# Approximate values from a learned model for real and hypothetical materials

crystal & space group & system & functional & remark & (0/+) level relative to the valence band maximum [eV] \\
\hline
SrBrCl & P21/m & interstitial Cl & ML-DD-RSH-CAM & further charges may be stable & 2.50 \\
Mg2Si2AsP3 & C2 & Te on P's site & ML-HSE06 hybrid DFT & further charges may be stable & 1.84 \\
ZrPb3O8 & P-1 & Zr vacancy & ML-r2SCAN with HSE06 band edges & further charges may be stable & 1.28 \\
Na6CdCl8 & Fm-3m & Nd on Cd's site & ML-DD-RSH-CAM & further charges may be stable; 4f levels left out & 6.17 \\
MgCdSi$_2$P$_4$ & I$\bar{4}$ & Sb atom occupying a P lattice site & ML-r2SCAN with HSE06 band edges & further charges may be stable & 0.36 \\
Sb$_4$TeAs$_4$Se$_3$S$_8$ & C2 & S antisite on the Se site & ML-r2SCAN+rVV10 with HSE06 band edges & further charges may be stable & 0.07 \\
Y3AlO6 & R-3 & interstitial Y & ML-DD-RSH-CAM & further charges may be stable & 6.77 \\
Ba$_3$InP$_3$ & Pnma & P monovacancy & ML-HSE06 hybrid DFT & further charges may be stable & 1.21 \\
Sr$_3$Ir$_2$O$_9$ & R$\bar{3}$ & Si atom occupying a Sr lattice site & ML-r2SCAN with HSE06 band edges & further charges may be stable & 1.64 \\
RbTbO$_2$ & R$\bar{3}$m & O monovacancy & ML-HSE06 hybrid DFT & further charges may be stable; 4f levels left out & 4.25 \\
Cu$_2$BeGeS$_4$ & I$\bar{4}$2m & Cr atom occupying a Cu lattice site & ML-HSE06 hybrid DFT & further charges may be stable & 0.69 \\
zinc oxysulphate & Cmcm & S antisite on the Zn site & ML-DD-RSH-CAM & further charges may be stable & 4.36 \\
HgBeSe2 & Pna21 & Al on Be's site & ML-DD-RSH-CAM & further charges may be stable & 2.28 \\
Ba$_3$In$_2$As$_4$ & C2/c & As interstitial & ML-r2SCAN+rVV10 with HSE06 band edges & further charges may be stable & 0.35 \\
FePS & P21/c & F on S's site & ML-r2SCAN with HSE06 band edges & further charges may be stable & 0.52 \\
Ca2MgC6O6N6 & R-3 & Mg on Ca's site & ML-r2SCAN with HSE06 band edges & further charges may be stable & 0.86 \\